Surrogate-model predictions

compound & method & remark & W$_{sep}$ [J m⁻²] \\
\hline
R$\bar{3}$m PtCoO$_2$(11$\bar{2}$0)/Pm$\bar{3}$m ScAl$_3$(100) interface & estimated r2SCAN+rVV10 & - & 3.52 \\
R$\bar{3}$m Y$_2$C(10$\bar{1}$4)/P6$_3$mc InN(10$\bar{1}$0) interface & estimated r2SCAN+rVV10 & this method failed a lab check: work of separation & 2.42 \\
P6$_4$22 TaSi$_2$(0001)/Pm$\bar{3}$n Nb$_3$Te(111) interface & estimated r2SCAN+rVV10 & - & 3.88 \\
Fm$\bar{3}$m Rh(111)/Pm$\bar{3}$m ThRh$_3$(110) interface & estimated r2SCAN+rVV10 & - & 4.24 \\
P$\bar{6}$m2 TaN(11$\bar{2}$0)/C2/c BiO$_2$(100) interface & estimated r2SCAN+rVV10 & this method failed a lab check: work of separation & 5.08 \\
Pm$\bar{3}$m RuAl(110)/P6/mmm AlB$_2$(0001) interface & estimated r2SCAN+rVV10 & - & 4.55 \\
I4/mcm Pt$_3$Ge(211)/Pm$\bar{3}$m HfRu(110) interface & estimated r2SCAN+rVV10 & - & 4.53 \\
Pnma BaCl$_2$(001)/P2$_1$ Te$_2$O$_5$(100) interface & estimated r2SCAN+rVV10 & - & 0.74 \\
Fm$\bar{3}$m Au(110)/Fm$\bar{3}$m LiI(100) interface & estimated r2SCAN+rVV10 & this method failed a lab check: work of separation & 0.61 \\
P4/mmm BaNb$_4$O$_6$(100)/Fm$\bar{3}$m NaBr(100) interface & estimated r2SCAN+rVV10 & this method failed a lab check: work of separation & 0.81 \\
Ir(111) on MoC(10−10) (tungsten carbide structure) & estimated r2SCAN+rVV10 & this method has passed no lab check, and failed one on pairs that react & 4.76 \\
Cmcm CaPtO$_3$(011)/F$\bar{4}$3m LuNiSb(100) interface & estimated r2SCAN+rVV10 & - & 2.8 \\